Calculated results with some random noise added

Be replacing an Al atom next to a Li atom occupying an Al site in wurtzite AlN was studied in approximate HSE06, where its neutral binding energy equals 0.84 eV. Within approximate HSE06, Ga on Al's site next to interstitial H in θ-Al2O3 (space group C2/m) is found to have a binding energy of the -1 complex of -0.14 eV.